Estimated by a model fitted to DFT

When the orthorhombic perovskite-structured LaGaO3 (010)–La (111) interface is calculated with ML-predicted r2SCAN+rVV10 (remark: this method failed a lab check: a work of adhesion's change between two substrates), the work of separation W_sep is 3.44 J/m².
When Pmmn RuB2(001) on P63/mmc Ti2AlN(10-10) is calculated with ML-predicted r2SCAN+rVV10, the work of separation W_sep is 3.48 J/m².
When Pm-3m ScPt (110) on top of P4/nmm LiOH (001) is calculated with ML-predicted r2SCAN+rVV10 (remark: this method failed a lab check: work of separation), the work of separation W_sep is 0.85 J/m².
When I4/mcm Ta2B (101) on top of Fm-3m LaBi (100) is calculated with ML-predicted r2SCAN+rVV10, the work of separation W_sep is 2.12 J/m².
When Fm-3m YH2 (111) on top of P-6m2 WC (10-10) is calculated with ML-predicted r2SCAN+rVV10, the work of separation W_sep is 3.14 J/m².
When R-3m BaNiF6 (11-20) on top of R-3m RbHoSe2 (10-14) is calculated with ML-predicted r2SCAN+rVV10, the work of separation W_sep is 0.88 J/m².
When P6/mmm MgB2 (0001) on top of Fm-3m YH2 (111) is calculated with ML-predicted r2SCAN+rVV10, the work of separation W_sep is 3.2 J/m².
When P4/mmm TaRu (110) on top of P63/mmc AuSn (0001) is calculated with ML-predicted r2SCAN+rVV10, the work of separation W_sep is 2.92 J/m².